Approximate values: calculated results with some random noise added.

[approximate hybrid DFT (HSE06)] The binding energy (Al_In× + Mg_In× -> (Al_In–Mg_In)×, positive if bound) for the (Al_In–Mg_In) defect complex in bixbyite In₂O₃ is 0.26 eV.
[approximate PBE0] The binding energy (V_Hf′′′′ + V_O× -> (V_Hf–V_O)′′′′, positive if bound) for the (V_Hf–V_O) defect complex in ferroelectric orthorhombic HfO₂ (remark: v_Hf–v_O(-4) may not be converged; v_Hf(-4) may not be converged; v_Hf can rearrange into a lower defect) is 0.06 eV.
Question: For the (O_F–O_F) defect complex in cubic CaF₂ (Fm3̄m), what is the binding energy (O_F× + O_F× -> (O_F–O_F)×, positive if bound) in approximate PBE0? Answer: about 1.51 eV.
In approximate PBE0, the binding energy (C_O•• + Kᵢ• -> (C_O–Kᵢ)•••, positive if bound) associated with the (C_O–Kᵢ) defect complex in alpha-quartz SiO₂ (P3₂21) (remark: C_O–K_i(+3) may not be converged; the host may rearrange around C_O–K_i(+3)) is -1.09 eV.
Entry for La on Sr's site next to Nb on Ti's site in tetragonal SrTiO3 (I4/mcm) (remark: sensitive to the host's soft mode; the perfect host can distort, which the reference lacks): approximate hybrid DFT (HSE06) binding energy (Fermi level at the host's own trapped hole's level, positive if bound) = 0.22 eV.
The approximate hybrid DFT (HSE06) binding energy (EF = Ev + Eg/2, positive if bound) for Ga on Sn's site next to Ga on Sn's site in rutile SnO2 (P42/mnm) is -0.66 eV.
What does approximate DFT (r2SCAN) give for the binding energy (Ga_Si′ + vanadium_Si• -> (Ga_Si–vanadium_Si)×, positive if bound) of Ga on Si's site next to vanadium (V, which isn't a vacancy) on Si's site in 4H-SiC (P63mc)? about 0.20 eV.
Method: approximate PBE0; property: binding energy (Al_Hf× + Hᵢ• -> (Al_Hf–Hᵢ)•, positive if bound); structure: the (Al_Hf–Hᵢ) defect complex in monoclinic ZrHfO₄ (Pc, ordered alloy); value: about 0.0 eV.
The approximate DFT (r2SCAN) binding energy (B_C× + Ga_Si× -> (B_C–Ga_Si)×, positive if bound) for the (B_C–Ga_Si) defect complex in 4H-SiC is 0.91 eV.
Checked the approximate hybrid DFT (HSE06) binding energy (p-type limit, EF = Ev, positive if bound) for the (Fᵢ–Fᵢ) defect complex in Si and got -0.30 eV.
Property: binding energy (Al_Si′ + Se_Si•• -> (Al_Si–Se_Si)•, positive if bound); system: Al on Si's site next to Se on Si's site in diamond cubic Si (Fd-3m); approximate hybrid DFT (HSE06) value: 1.69 eV.
Modelling the (V_O–Hᵢ) defect complex in hexagonal La₂O₃ with approximate hybrid DFT (HSE06), one finds that the binding energy (V_O′′ + Hᵢ′ -> (V_O–Hᵢ)′′′, positive if bound) is about 0.43 eV.
